ML estimates:

When amorphous Sb22Se34S44 is calculated with ML-r²SCAN+D3 (remark: a learned potential made the glass), the predicted gap without tail states is 1.24 eV. When the (110) surface of CsSi2N3 (Cmc21) is calculated with ML-r²SCAN+rVV10, the ionization potential (IP) is 2.87 eV.